Learned estimates of DFT results for materials that may not exist (not first-principles results).

When SnSr/a-ZrO2 is calculated with ML-DFT (r2SCAN) (remark: a learned potential made the glass), the unrelaxed work of separation is 2.02 J/m^2.

We ran ML-DFT (r2SCAN) on lutetium/a-HfO2 (remark: a learned potential made the glass) and found that its unrelaxed work of separation is 4.46 J/m^2.